Estimates for ideal, clean interfaces

Calculations on YTaO₄(010) (P2/c)/TeO₂(110) (P4₁2₁2) with ML-r²SCAN+rVV10 yield a work per unit area to separate the interface into two free surfaces of 0.69 J/m2. With ML-r²SCAN+rVV10, we obtain for F-43m ZnS(110) on I-42m NiSi3P4(101) a work per unit area to separate the interface into two free surfaces of 0.91 J/m2.